# Surrogate-model predictions

Formula; Space group; Theory; Estimated band gap [eV]
GeMn2Se6Ta; Pnma, orthorhombic; ML-r2SCAN+rVV10; 0.00
La-Mg-Al compound La5MgAl3; P63/mcm, hexagonal; ML-DFT (r2SCAN); 0.00